Estimated by a model fitted to DFT

Pm-3m SrHg (100) deposited on Fd-3m MgAl₂O₄ (100) | ML-predicted r²SCAN+rVV10 (remark: this method failed a lab check: work of separation) | work per unit area to separate the interface into two free surfaces 2.37 J/m²
I4₁/a CaWO₄ (112) deposited on R-3m CaCN₂ (11-20) | ML-predicted r²SCAN+rVV10 | work per unit area to separate the interface into two free surfaces 0.77 J/m²
P6422 TaSi2(10-11) on R-3m SmSI(0001) | ML-predicted r²SCAN+rVV10 (remark: this method failed a lab check: work of separation) | work per unit area to separate the interface into two free surfaces 0.44 J/m²
P63/mmc Cd(10-11) on P63/mmc AuSn(0001) | ML-predicted r²SCAN+rVV10 | work per unit area to separate the interface into two free surfaces 2.02 J/m²
P6₃/mmc Ru (10-11) deposited on P6₃/mmc Zn (0001) | ML-predicted r²SCAN+rVV10 | work per unit area to separate the interface into two free surfaces 3.8 J/m²
R-3m PtCoO₂ (0001) deposited on P6₃/mmc Zr₂InN (0001) | ML-predicted r²SCAN+rVV10 | work per unit area to separate the interface into two free surfaces 7.11 J/m²
I4/m Nb₄N₅ (100) deposited on I4/mcm Zr₂Si (101) | ML-predicted r²SCAN+rVV10 | work per unit area to separate the interface into two free surfaces 3.19 J/m²
Pm-3m LaAlO₃ (100) deposited on Pnma CaTiO₃ (010) | ML-predicted r²SCAN+rVV10 | work per unit area to separate the interface into two free surfaces 2.89 J/m²
Pn-3m Ag₂O (110) deposited on Pa-3 MgSe₂ (110) | ML-predicted r²SCAN+rVV10 | work per unit area to separate the interface into two free surfaces 1.68 J/m²
Fm-3m Co₂FeAl (111) deposited on P6₃/mmc Pt₂Si₃ (0001) | ML-predicted r²SCAN+rVV10 | work per unit area to separate the interface into two free surfaces 5.14 J/m²
I4/mmm Pa (110) deposited on Cmcm YGe₃ (010) | ML-predicted r²SCAN+rVV10 | work per unit area to separate the interface into two free surfaces 3.53 J/m²
P4/mmm BaNb₄O₆ (100) deposited on Pnma Cr₃C₂ (101) | ML-predicted r²SCAN+rVV10 | work per unit area to separate the interface into two free surfaces 3.56 J/m²